## Be8BCl3F16 (Pmm2)
ML-r²SCAN results
calculated density: 2.00 g/cc